Estimates only: a machine-learned model predicted what each named method would give, and no value below is a calculation or measurement. Some random noise has been added.

For interstitial Pd complexed with a Zn-site vacancy in zinc-blende ZnS (F-43m), the ML-estimated HSE06 pair binding energy (> 0 is attractive) for neutral pair from neutral constituents is 5.1 eV.
Evaluating the E_bind (positive means attraction) for neutral defects for the niobium–nickel complex (Nb_Ga–Ni_i) in GaP (gallium phosphide) with ML-estimated HSE06 gives 1.0 eV.
Within ML-estimated HSE06, the binding energy of the complex (neutral defects, > 0 is attractive) for Sr substituting for Ca complexed with the Zn interstitial in CaF₂ (Fm-3m) comes to 1.19 eV.
[ML-estimated HSE06] The defect-pair binding energy (all species neutral, positive for attraction) for a defect pair in 1L-MoS2 with substitutional Si on the S site next to one Nb atom adsorbed on the sheet is about 2.0 eV.
System: Sc on Zr's site next to interstitial S in HfZrO4 (Pc, an ordered alloy); functional: ML-estimated HSE06; binding energy (positive if they attract) (between neutral defects): 1.7 eV.
